These calculated values have been blurred a little, so none is exact.

If you need the ε(+/0) − Ev for Sc on Si's site next to Si on C's site in 4H-SiC (P63mc), approximate r2SCAN gives about 0.3 eV.
In approximate r2SCAN, the ε(4+/2+) − Ev associated with a S dopant on an O site in bixbyite In₂O₃ (remark: the host may rearrange around S_O(+4); S_O(+4) may not be converged) is about -0.51 eV.
The value we adopt for the approximate r2SCAN acceptor ionization energy (0/−) of a substitutional O impurity adjacent to a substitutional O impurity in diamond (C) is about 3.2 eV.
For the ε(2−/3−) − Ev of a Zr dopant on an Al site adjacent to a Ge dopant on an Al site in alpha-Al₂O₃ (remark: some electrons of Ge_Al–Zr_Al(-3) may be the host's own), approximate r2SCAN yields about 7.2 eV.
Within approximate HSE06, the ε(2+/+) − Ev for a Lu dopant on a Hf site adjacent to a Ca dopant on a Hf site in baddeleyite-type HfO₂ (remark: the host may rearrange around Ca_Hf–Lu_Hf(+2); the host may rearrange around Ca_Hf–Lu_Hf(+1)) comes to 0.3 eV.
The value we adopt for the approximate HSE06 ε(2+/0) − Ev of Al on Zn's site next to Sn on Ga's site in InGaZnO4 (P2/m, an ordered alloy) (remark: at or just beyond a band edge in HSE06) is 3.14 eV.
For an O dopant on a S site adjacent to a Cl dopant on a S site in 2H-WS₂ (P6₃/mmc), the ε(+/0) − Ev expected from approximate r2SCAN is 0.81 eV.
Within the approximate r2SCAN approximation, the ε(−/2−) − Ev for interstitial N next to interstitial N in monoclinic HfO2 (P21/c) takes the value 2.9 eV.
For reference, the approximate HSE06 ε(−/4−) − Ev for Zr vacancy in monoclinic ZrO2 (P21/c) (remark: the host may rearrange around v_Zr(-1); v_Zr can rearrange into a lower defect) is about 1.7 eV.
Applied to an O dopant on a F site adjacent to an O dopant on a F site in fluorite CaF₂, approximate PBE0 gives the ε(2+/+) − Ev as 3.1 eV.
Going by approximate HSE06, the ε(−/2−) − Ev for B on Mg's site in MgO (Fm-3m) (remark: some electrons of B_Mg(-2) may be the host's own) should be 6.5 eV.
